To the reader: each result here is what a machine-learned model estimates the named functional would give, not a calculation or measurement. Some random noise has been added.

Modelling Ta on Ga's site next to interstitial Hf in zinc-blende GaAs (F-43m) with surrogate HSE06, one finds that the association energy (energy released on pairing) for neutral defects is 1.3 eV.
Checked the surrogate r2SCAN+rVV10 relaxed separation work (lower of the values for leaving the impurity on the film or on the substrate) for a layer of Cd (0001) on a substrate of zinc blende-type SiC (110) with an amount of manganese equivalent to 0.40 ML sandwiched between them (remark: this method failed its lab check) and got 2.0 J/m².
The table lists the surrogate r²SCAN solute segregation energy (energy with the dopant at its preferred interface site less that with it in the semiconductor) for zinc occupying one Si site at the SiGe (001) face beneath a layer of CaGe (remark: an idealized interface) as -1.1 eV.
If surrogate r2SCAN+rVV10 is used for Ag (111) on TaN-terminated Ta2N (-12-11) with fluorine at a dose of 1.2e15 cm^-2 trapped beneath the film (remark: this method has passed no lab check, and failed one on pairs that react), the resulting relaxed separation energy per unit area is 0.52 J/m².
Q: What is the surrogate HSE06 association energy (neutral defects, > 0 is attractive) for the F_O-Mo_Sc complex in cubic Sc2O3? A: 0.80 eV.
We consider Fe on Si's site next to interstitial Cr in beta-Si3N4 (P63/m), for which the surrogate HSE06 association energy (positive means attraction) for neutral defects is 4.8 eV.
Turning to one zirconium atom in an interstitial position at an interface site in the ScPt3 (relaxed from COD 1523300)/Si (001) stack (remark: an idealized interface), the surrogate r²SCAN segregation energy per atom (most stable interface position minus a position inside the semiconductor) amounts to about -2.5 eV.
The pair binding energy (positive if bound) for neutral defects obtained with surrogate HSE06 for the (Fe_i + Pd_i) complex in alpha-quartz SiO2 (P3221) is 2.13 eV.
For an interface holding nitrogen at a coverage of 1/3 ML between Al (001) and MgO (001) (remark: not checked against measurements), the relaxed work of adhesion expected from surrogate r²SCAN is about 0.61 J/m².
The surrogate HSE06 number for the complex binding energy (energy released on pairing) for neutral pair from neutral constituents of Au on Ge's site next to B on Si's site in zinc-blende SiGe (F-43m, an ordered alloy) is 0.4 eV.
If surrogate r²SCAN is used for the amorphous Sc0.9Si0.1O1.55/Ge (001) heterointerface hosting the Al_Ge substitutional defect (remark: an idealized interface; a learned potential made the glass), the resulting minimum segregation energy (interface minus semiconductor interior, at the most favourable site) is -1.70 eV.
Estimated binding energy (positive if they attract) (between neutral defects) for F on As's site next to N on As's site in cubic BAs (F-43m) (surrogate HSE06): 1.1 eV.
The binding energy of the complex (neutral defects, energy cost of separating the pair) obtained with surrogate HSE06 for a bismuth-on-germanium substitution complexed with a lithium-on-germanium substitution in zinc-blende Si0.5Ge0.5 (ordered alloy) is 2.3 eV.
